Estimates for ideal, clean interfaces

Formula & Method & Remark & Ideal work of separation [J m-2] \\
\hline
Ni(111)/AlInAs₂(100) [zincblende (110)] interface & ML-predicted r²SCAN+rVV10 & this method failed a lab check: work of separation & 2.31 \\